These calculated values have been blurred a little, so none is exact

{"formula": "4H-SiC", "case": "Ga on Si's site next to S on C's site", "xc": "approximate HSE06", "binding energy for all-neutral constituents [eV]": 4.23}